Learned estimates of DFT results for real and hypothetical materials:

ML-r²SCAN gives AuGe2SrV in I-4m2, #119 an optical absorption per unit volume of a small spherical particle in water between 700 and 1350 nm of 4.8 μm²/μm³.
ML-r²SCAN predicts that B5Fe6Ga2MgNi in Pmm2, #25 has a magnetisation μ_0M of 0.57 T.
ML-r²SCAN gives AlB5Mn4 in Cmcm, #63 a g(E_F) of 0.29 per eV per atom.
ML-r²SCAN gives Al5Pd4 in Cmmm, #65 a hydrostatic bulk modulus of 155 GPa.
ML-r²SCAN predicts that AuInPdY in F-43m, #216 has a transverse acoustic velocity of 1.4 km s⁻¹.
ML-r²SCAN gives Ga2LaMgRh2 in P-3m1, #164 a minimum unscreened plasma frequency of 2.6 eV.
ML-r²SCAN predicts that Li4Ni45Sb6W5 in P-43m has a real part of the dielectric function at 633 nm of -6.
ML-r²SCAN predicts that KLaF4 (potassium lanthanum fluoride) in I41/amd, #141 (300 K) has a four-phonon scattering as a percentage of all scattering of heat-carrying phonons of 9.
ML-r²SCAN predicts that Al3In2 in R-3m, #166 has a Debye temperature of 217 K.
ML-HSE gives a W atom occupying a Ta lattice site (WTa) in BiO19Ta7 in P-6c2, #188 (remark: further charges may be stable) a (−1/0) acceptor level below the conduction band of 0.7 eV.
ML-r2SCAN with HSE06 band edges gives antisite I on the Sc sublattice (ISc) in Sc(IO3)3 (scandium iodate) in R-3, #148 (remark: further charges may be stable) a (−1/0) acceptor level below the conduction band of 2.0 eV.
ML-r2SCAN+U shifted to the HSE06 gap gives Cl4CoTl2 in P21/m, #11 a c-axis refractive index at 589 nm of 2.0.
ML-r2SCAN+rVV10 predicts that LiInSiS4 in Imma has a predicted direct-gap volume deformation potential a_V of -0.3 eV.
ML-r2SCAN+rVV10 gives H13Mg2N3NiSe6Sn4 in P-1, #2 a stiffness coefficient c11 of 40 GPa.
ML-r²SCAN predicts that Ag2C3S3 in P-1 has a lattice vibrational free energy at 100 K of 71 meV per atom.
ML-r²SCAN predicts that HgTe2Zn in Cm, #8 has a lattice vibrational free energy at 1000 K of -550 meV per atom.